Surrogate-model predictions

We ran ML-predicted HSE06 on a missing Ga atom next to a Li interstitial in wurtzite GaN (remark: shallow levels aren't counted) and found that its (0/-1) level measured from the valence band maximum is 1.05 eV.

We ran estimated HSE06 on the nearest-neighbour pair of a vacancy on the O sublattice and Te substituting for O in θ-Al2O3 (remark: shallow levels aren't counted) and found that its energy of the +3/+2 transition above the valence band top is 0.61 eV.